Moreover, GdNi0.01B3.99 has an ML-estimated elastic stiffness constant C44 of 188 GPa.